# Output of a DFT surrogate for materials that may not exist (not calculations)

When Y₂GaAs in P3̄m1 is calculated with ML-r2SCAN+rVV10, the S-wave velocity V_S is 2.92 km/s.
When Ga₁₀CoIrRh₁₂ in P3̄m1 is calculated with ML-r2SCAN meta-GGA, the S-wave velocity V_S is 2.74 km/s.
We ran ML-r2SCAN meta-GGA on Ca₆Ta₂As₉Au₂₈ in I4̄m2 and found that its S-wave velocity V_S is 1.43 km/s.
We ran ML-r2SCAN meta-GGA on Sc₃Ta₂Pb₂B₈ in P6̄m2 and found that its S-wave velocity V_S is 3.42 km/s.
We ran ML-r2SCAN+rVV10 on Sr₂PaP₃ in Immm and found that its S-wave velocity V_S is 2.85 km/s.
We ran ML-r2SCAN+U on ZnFePbO₄ in P4₁22 and found that its S-wave velocity V_S is 2.57 km/s.
We ran ML-r2SCAN meta-GGA on CeMgSn in Pnma and found that its S-wave velocity V_S is 2.45 km/s.
When Hf₂Zn₂In in P4/mbm is calculated with ML-r2SCAN meta-GGA, the S-wave velocity V_S is 2.51 km/s.
When W₃Cr in Cm is calculated with ML-r2SCAN meta-GGA, the S-wave velocity V_S is 2.94 km/s.
When Al4Ir3Pd in I4/mmm is calculated with ML-r2SCAN meta-GGA, the S-wave velocity V_S is 2.71 km/s.
We ran ML-r2SCAN meta-GGA on Ba2CaTeO6 in Fm-3m and found that its S-wave velocity V_S is 3.45 km/s.
When V2Ga4CuSiAu2 in Pmmm is calculated with ML-r2SCAN meta-GGA, the S-wave velocity V_S is 2.46 km/s.
When Ca₃YPt₈ in R3m is calculated with ML-r2SCAN meta-GGA, the S-wave velocity V_S is 2.25 km/s.
We ran ML-r2SCAN+rVV10 on C₁₆H₁₆SbO₅Mo in Cmc2₁ and found that its S-wave velocity V_S is 1.57 km/s.
When LiRhAl₂ in P3̄m1 is calculated with ML-r2SCAN meta-GGA, the S-wave velocity V_S is 3.53 km/s.
We ran ML-r2SCAN+rVV10 on Zr₅CuDy₃ in P6̄2m and found that its S-wave velocity V_S is 2.17 km/s.
We ran ML-r2SCAN+rVV10 on Cs2UI4Br2 in P-1 and found that its S-wave velocity V_S is 1.018 km/s.
When Y2Pt2Ni in Immm is calculated with ML-r2SCAN meta-GGA, the S-wave velocity V_S is 1.82 km/s.
When CrGaHWO₆ in Cm is calculated with ML-r2SCAN+U, the S-wave velocity V_S is 3.57 km/s.
We ran ML-r2SCAN+U+rVV10 on TiN₂F₄ in P2/m and found that its S-wave velocity V_S is 1.96 km/s.
When Nb₄Ti₂Si₅ in Ibam is calculated with ML-r2SCAN meta-GGA, the S-wave velocity V_S is 4.51 km/s.
When Cu₂In₃Ga in P4̄m2 is calculated with ML-r2SCAN meta-GGA, the S-wave velocity V_S is 2.05 km/s.
We ran ML-r2SCAN+rVV10 on Sr₂Zn₃Bi₂Te₃O₅ in Cm and found that its S-wave velocity V_S is 1.89 km/s.
When C₁₆H₁₆SrO₅Te in Cmc2₁ is calculated with ML-r2SCAN+rVV10, the S-wave velocity V_S is 1.76 km/s.
When Sr₄GaSiGe₂Au₁₂ in R3̄m is calculated with ML-r2SCAN meta-GGA, the S-wave velocity V_S is 1.31 km/s.
When Nb3SnPd6Pt6 in P4/mmm is calculated with ML-r2SCAN meta-GGA, the S-wave velocity V_S is 2.24 km/s.
We ran ML-r2SCAN meta-GGA on NaTi5Os7S7O17 in P3m1 and found that its S-wave velocity V_S is 2.60 km/s.
When Ba5Co2Te4 in P4/ncc is calculated with ML-r2SCAN meta-GGA, the S-wave velocity V_S is 1.79 km/s.
When ZnTlSb in Pnma is calculated with ML-r2SCAN+rVV10, the S-wave velocity V_S is 1.42 km/s.
We ran ML-r2SCAN meta-GGA on Y₅AlCu₄ in P4/mmm and found that its S-wave velocity V_S is 2.54 km/s.
We ran ML-r2SCAN+rVV10 on Cs₂KNp₂S₇ in I4/mmm and found that its S-wave velocity V_S is 1.81 km/s.
When KNaGdNbO₅ in P1̄ is calculated with ML-r2SCAN meta-GGA, the S-wave velocity V_S is 2.75 km/s.